At the ML-r2SCAN+rVV10 level, a film of Ca (111) on Hf-terminated SrHfO3 (010) (remark: this method failed a lab check) shows a work of adhesion (at most twice the metal's surface energy) of 1.10 J/m².

According to ML-r2SCAN, Cd2MgRuO6 (P42/mnm) has a hydrostatic bulk modulus of 145 GPa.

According to ML-r2SCAN+rVV10 with HSE06 band edges, H in an interstitial position in orthorhombic Ca5Ga2Sb6 (No. 55) (at the allowed chemical potentials that minimize its formation energy) (remark: further charges may be stable) has a formation energy with Fermi level at valence band top (charge 0) of 1.48 eV.

At the ML-r2SCAN with HSE06 band edges level, Sb at the Ge position in tetragonal CdGe2P4Zn (No. 82) (remark: further charges may be stable) shows a transition level below conduction band (+1/0) of 0.37 eV.

At the ML-r2SCAN+rVV10 shifted to the HSE06 gap level, SrLiF3 (Pna21) shows a Abbe number of 107.

At the ML-r2SCAN+U shifted to the HSE06 gap level, monoclinic MgNiO7P2 (No. 14) shows an efficiency of an ideal solar cell 0.5 μm thick by direct absorption of 0.0 %.

At the ML-r2SCAN level, V2Ru3Zn (P4/mmm) shows a reflectance (633 nm) of 63.4 %.

According to ML-r2SCAN, orthorhombic BaGa2Mo4 (No. 65) has a resistivity times mean free path along worst axis of 60 ×10⁻¹⁶ Ω m².

At the ML-r2SCAN level, monoclinic AsO9Ru2SrZn (No. 7) (300 K) shows a median lifetime (heat carriers) of 6.0 ps.

At the ML-r2SCAN level, Sr2EuCu2TaO8 (P3m1) shows a hole density of states mass of 2.99 m_e.

At the ML-r2SCAN+rVV10 level, triclinic C5H4LiNO3Ti (No. 2) shows a predicted least direct gap slope with log volume of 1.10 eV.

At the ML-r2SCAN+rVV10 and r2SCAN level, tetragonal AsBiOSr4 (No. 107) shows a largest shear thickness coupling k2 of 2.0 %.

According to ML-r2SCAN+U and HSE06, monoclinic F3SeV (No. 14) has a total infrared intensity of 1884 km/mol.

At the ML-HSE06 level, orthorhombic Fe7Gd14Ir2NiO48Zn8 (No. 63) shows a predicted least direct gap of 1.34 eV.

According to ML-r2SCAN+rVV10, against HSE06's band edges, Cu at the Mg position in monoclinic Br36HfMg6Pd5 (No. 5) has a defect's deepest level, from the nearer band edge of 0.80 eV.

According to ML-r2SCAN, trigonal AgP2YZn (No. 156) has a birefringence of 0.068.

According to ML-r2SCAN, orthorhombic La25S8Sc2Se12Zn3 (No. 31) has a resistivity times mean free path along worst axis of 64 ×10⁻¹⁶ Ω m².

According to ML-r2SCAN+rVV10, orthorhombic Ba2In3PSc5 (No. 74) has an interband ε2 (1.25 eV) of 21.9.

At the ML-HSE06+D3 level, orthorhombic Ba2FFeP2 (No. 72) shows a magnetic moment of 0.000 μB per atom.

At the ML-r2SCAN level, Cu2GeF8 (C2/m) shows a largest spin moment within a sphere of 0.81 μB.

At the ML-r2SCAN level, monoclinic Ba3MnS2Se2 (No. 5) shows a vibrational free energy (50 K) of 23.0 meV/atom.

According to ML-r2SCAN, tetragonal AlAu9Ni3V3 (No. 123) has a highest phonon frequency of 278 cm-1.

At the ML-r2SCAN level, SrAl8ZnAg8 (Fmm2) shows a longitudinal sound speed of 4.57 km/s.

According to ML-r2SCAN shifted to the HSE06 gap, monoclinic Ga2Hf5Lu4O19 (No. 12) has an onset of direct absorption at 10 per μm of 6.49 eV.

According to ML-HSE06, orthorhombic barium hexafluorohafnate (BaHfF6) (No. 67) has a birefringence of 0.024.

At the ML-r2SCAN level, tetragonal AsInLaPRh (No. 129) shows a mean interband ε2 from 800 to 2500 nm of 25.5.

According to ML-r2SCAN, YAgSn (P-62m) has a daylight through a 10 nm film of 22.5 %.

At the ML-r2SCAN level, rhombohedral sodium yttrium sulfide (NaYS2) (No. 166) shows an electron polaron mass of 0.80 m_e.

At the ML-r2SCAN level, Zr13Ti8Nb2Te34 (R-3m) shows a bulk over shear modulus of 1.48.

At the ML-r2SCAN level, monoclinic MgNaO6UY (No. 4) shows a largest thickness coupling k2 of 1.52 %.

According to ML-r2SCAN, orthorhombic F2Ga2O4Sn (No. 62) has an electron density of states mass of 0.33 m_e.

At the ML-r2SCAN shifted to the HSE06 gap level, monoclinic yttrium niobate (YNbO4) (No. 14) shows a Abbe number of 25.9.